Values estimated by a neural network for real and hypothetical materials (not calculations).

Crystal; Symmetry; Method; Shear modulus μ [GPa]
Se15FeSi8O32; No. 12; ML-r2SCAN+U; 21.4
Cs6TeW3O15; No. 62; ML-r2SCAN+U; 11.9
Ag3ZrF8; No. 221; ML-DFT (r2SCAN); 12.6
Ca3Al2Rh2; No. 71; ML-DFT (r2SCAN); 25.9
NaSb2Se4; No. 2; ML-DFT (r2SCAN); 9.8
ZrRhF; No. 216; ML-DFT (r2SCAN); 40.2
Y2MnC4; No. 72; ML-DFT (r2SCAN); 72
Ca14YTiSn12; No. 62; ML-DFT (r2SCAN); 27.7